Surrogate-model predictions

| compound | space group | case | theory | kinetic barrier to long-range diffusion [eV] |
|---|---|---|---|---|
| SiC | F-43m | +1 state of the Re interstitial, 3C | ML-HSE06 | 2.4 |